A fitted model's guesses for real and hypothetical materials (not simulated directly)

| Formula | Symmetry | System | Functional | Remark | Donor level (0/+) above Ev [eV] |
|---|---|---|---|---|---|
| BeZnSi2P4 | No. 82 | aluminum substituting for zinc | ML-HSE06 hybrid DFT | further charges may be stable | 1.94 |
| MgF2 | No. 136 | aluminum substituting for magnesium | ML-r²SCAN with HSE06 band edges | further charges may be stable | 8.24 |
| Sr3InRhO6 | No. 167 | neodymium substituting for strontium | ML-r²SCAN with HSE06 band edges | further charges may be stable; 4f levels left out | 2.72 |
| TiPtGe | No. 216 | arsenic substituting for germanium | ML-r²SCAN with HSE06 band edges | further charges may be stable | 1.52 |
| Ca3AlP3 | No. 64 | phosphorus vacancy | ML-r²SCAN with HSE06 band edges | further charges may be stable | 1.76 |
| Zr3N4 | No. 227 | nitrogen vacancy | ML-HSE06 hybrid DFT | further charges may be stable | 1.75 |
| BaTi2O5 | No. 62 | interstitial hydrogen | ML-r²SCAN with HSE06 band edges | further charges may be stable | 3.80 |
| Cu2HfTe3 | No. 12 | magnesium substituting for copper | ML-HSE06 hybrid DFT | further charges may be stable | 0.43 |
| Al5C3N | No. 194 | vanadium substituting for aluminum | ML-r²SCAN with HSE06 band edges | further charges may be stable | 1.41 |
| stannite-type Cu2CdGeTe4 | - | thulium substituting for cadmium | ML-r²SCAN+rVV10 with HSE06 band edges | further charges may be stable; 4f levels left out | 0.68 |
| AuAlTe2 | Ibam | Te on Al's site | ML-HSE06 hybrid DFT | further charges may be stable | 0.51 |
| TiGe2O6 | No. 60 | oxygen-on-germanium antisite | ML-HSE06 hybrid DFT | further charges may be stable | 1.40 |
| SrCN2 | R-3m | N vacancy | ML-r²SCAN with HSE06 band edges | further charges may be stable | 3.70 |
| Ge3O3N2 | No. 8 | chlorine substituting for oxygen | ML-r²SCAN with HSE06 band edges | further charges may be stable | 3.48 |
| RbPtPaSe3 | Cmcm | Rb vacancy | ML-r²SCAN+rVV10 with HSE06 band edges | further charges may be stable | 0.01 |
| InYO3 | C2/c | Cl on O's site | ML-r²SCAN with HSE06 band edges | further charges may be stable | 3.85 |